Machine-learning estimates, not calculations

A complex of a Be atom occupying a Si site and an In atom occupying a Si site in diamond cubic Si (Fd-3m) was studied in ML-HSE06 (remark: shallow levels aren't counted), where its (-1/-2) level measured from the valence band maximum equals 0.58 eV.
Within ML-predicted HSE06, Ge on Al's site next to Li on Al's site in alpha-Al2O3 (R-3c) (remark: shallow levels aren't counted) is found to have a transition level for 0/-1 relative to the VBM of 1.07 eV.
Within ML-HSE06, substitutional Hf on the Ge sublattice paired with a Zn_Ge substitution in germanium is found to have a binding energy (positive if they attract) (Hf_Ge(0) + Zn_Ge(-2) + 2 h⁺ → Hf_Ge–Zn_Ge(0)) of 0.4 eV.
Within ML-predicted HSE06, a complex of Ca at a Ga site and Sr replacing a Ga atom in wurtzite GaN (remark: shallow levels aren't counted) is found to have a -1/-2 ionization level above the VBM of 1.31 eV.
Within ML-predicted HSE06, a nearest-neighbor pair of interstitial Co and a Mg_Ti substitution in anatase TiO2 is found to have a charge-conserving binding energy for Mg_Ti(-2) + Co_i(+1) → Mg_Ti–Co_i(-1) of 0.39 eV.
Tin migration by the interstitial mechanism in SiC (F-43m) (3C, charge 0) was studied in ML-r2SCAN, where its migration enthalpy equals 1.8 eV.
Within surrogate HSE06, substitutional O on the C sublattice diffusing with a C vacancy, q = -1 in diamond is found to have a migration barrier of 6.03 eV.
Within ML-predicted r2SCAN, Te-site C with an adjacent Te vacancy in the -2 charge state in CdTe (zinc-blende) is found to have a migration barrier of 1.84 eV.
Within ML-estimated HSE06, calcium replacing a tin atom next to magnesium at a tin site in cassiterite (SnO2) is found to have a binding energy (positive if they attract) (Ca_Sn(-2) + Mg_Sn(-2) → Ca_Sn–Mg_Sn(-4)) of -1.62 eV.
One N atom in place of a host O atom and N occupying one O site side by side in baddeleyite-type HfO2 was studied in ML-HSE06, where its binding energy (positive if they attract) (N_O(-1) + N_O(-1) → N_O–N_O(-2)) equals -0.29 eV.
Within ML-predicted HSE06, a complex of W substituting for Zr and Ta at a site normally held by Zr at nearest-neighbour separation in monoclinic ZrO2 (P21/c) (remark: shallow levels aren't counted) is found to have a transition level above valence band (-1/-2) of 5.21 eV.
The Al_In-C_i pair in zinc-blende InP (F-43m) was studied in ML-estimated HSE06, where its complex binding energy for total charge -1 equals 0.4 eV.
A nearest-neighbor pair of a Zr_Mo substitution and Al on the Mo site in 2H-MoS2 (P63/mmc) was studied in ML-HSE06 (remark: shallow levels aren't counted), where its (-2/-3) level measured from the valence band maximum equals 0.58 eV.
Within estimated HSE06, a sodium atom occupying a strontium site next to zinc in place of one titanium atom in tetragonal SrTiO3 is found to have a binding energy with the Fermi level at the host's own trapped hole's level of 0.29 eV.
The As_O substitutional defect paired with the Fe_Zr substitutional defect at nearest-neighbour distance in HfZrO4 (Pc) (an ordered alloy) was studied in ML-estimated HSE06 (remark: shallow levels aren't counted), where its energy of the 0/-1 transition above the valence band top equals 2.81 eV.
Within ML-predicted r2SCAN, Cr_i [0] in BeO (wurtzite) is found to have a migration enthalpy of 1.23 eV.
Mobile interstitial Pd with charge +1 in zinc-blende ZnTe was studied in estimated HSE06, where its rate-limiting migration barrier equals 0.28 eV.
A nearest-neighbor pair of an extra, interstitial Na atom and Ge replacing an Al atom in w-AlN was studied in surrogate HSE06 (remark: shallow levels aren't counted), where its location of ε(-1/-2) above the valence band edge equals 5.54 eV.
C on Mg's site next to interstitial vanadium (V, which isn't a vacancy) in MgO (Fm-3m) was studied in ML-estimated HSE (remark: shallow levels aren't counted), where its (2-/3-) level's depth below the conduction band minimum equals 0.21 eV.
Within ML-predicted HSE06, the nearest-neighbour configuration of the F_i defect and a single C atom replacing B in zinc-blende BN is found to have a complex binding energy for total charge -2 of 0.52 eV.
Within ML-estimated HSE06, the Be_Si substitutional defect and O occupying one N site side by side in β-Si3N4 (remark: shallow levels aren't counted) is found to have a (0/-1) level measured from the valence band maximum of 0.53 eV.
Interstitial Zr atoms, q = +2 in Y3Al5O12 (garnet) was studied in surrogate r2SCAN, where its hopping barrier for long-range diffusion equals 1.33 eV.
Re_Ir bound to a nearest-neighbour Ir vacancy in Ir (Fm-3m) (fcc) was studied in ML-predicted r2SCAN, where its long-range migration barrier equals 2.65 eV.
Within surrogate HSE06, a nearest-neighbor pair of a H interstitial and Cu substituting for B in zinc-blende BAs (remark: shallow levels aren't counted) is found to have a thermodynamic charge transition level (0/-1) from the valence band of 0.64 eV.
Interstitial Mn immediately neighbouring Si occupying one As site in zinc-blende GaAs was studied in estimated HSE06, where its binding energy for E_F pinned at the conduction band's bottom equals 0.19 eV.
Within ML-predicted HSE06, the nearest-neighbour pair of a single Ga atom replacing Si and Co at an interstitial site in HfSiO4 (I41/amd) is found to have an energy gain upon Ga_Si(-1) + Co_i(-1) → Ga_Si–Co_i(-2) of 0.18 eV.
Ga in place of one O atom next to a Mo atom occupying a Ga site in beta-Ga2O3 was studied in ML-predicted HSE06 (remark: shallow levels aren't counted), where its thermodynamic +7/+5 level above the valence band equals 0.97 eV.
Within estimated HSE06, Na on the La sublattice and P on the O sublattice side by side in A-La2O3 is found to have a binding energy (positive if they attract) (Na_La(-2) + P_O(+5) → Na_La–P_O(+3)) of 2.88 eV.
Within surrogate HSE06, the Se_P-Ta_Ga complex in zinc-blende GaP (remark: shallow levels aren't counted) is found to have a location of ε(+1/0) above the valence band edge of 1.8 eV.
Within ML-HSE06, C on O's site next to Sc on Zn's site in wurtzite ZnO is found to have a complex binding energy for total charge +2 of -0.25 eV.
The interstitial Pt atom [+2] in Sc2O3 (bixbyite) was studied in estimated HSE06, where its energy barrier for diffusion (excluding formation) equals 1.89 eV.
Interstitial Ru with charge 0 in InGaAs2 (P-4m2) (ordered zinc-blende) was studied in estimated HSE06, where its rate-limiting migration barrier equals 0.64 eV.